According to ML-r²SCAN+rVV10, amorphous B52Si48 oxide (remark: a learned potential made the glass) has a Young's modulus of elasticity of 37.5 GPa.
At the ML-r²SCAN level, Hf2LaNiP2 (#72) shows an estimated bandgap energy of 0.00 eV.
According to ML-r²SCAN+rVV10, AmCl7FrTeZn3 (#119) has an estimated bandgap energy of 0.54 eV.
At the ML-r²SCAN+rVV10 level, monolayer ZrNCl on Co(0001) shows a work per unit area to rigidly separate the interface of 0.34 J/m^2.
At the ML-r²SCAN level, Pt5CuZn6 (P2/m) shows an unscreened plasma frequency of 6.87 eV.
According to ML-r²SCAN on a learned potential's paths, Te hopping between interstitial positions in Ra3Te4Zn (#62) (ion charge: 2, path: the easiest) has a diffusion barrier of 0.37 eV.
At the ML-r²SCAN+rVV10 level, amorphous Si83Ni17 oxide (remark: a learned potential made the glass) shows a per-atom formation energy of -2.85 eV/atom.
According to ML-r²SCAN, the (111) surface of La2Si2O7 (lanthanum disilicate) (#12) (from the bulk band edges) has a VBM depth below vacuum of 5.88 eV.